tetragonal TbHf₂Si₂ in I4/mmm, No. 139 by ML-PBEsol -> ρ(300 K) 35 μΩ·cm